Formula; Space group; Theory; Electron effective mass m* [m₀]
monoclinic K₂Ni₃F₈; C2/m, no. 12; ML-r2SCAN; 15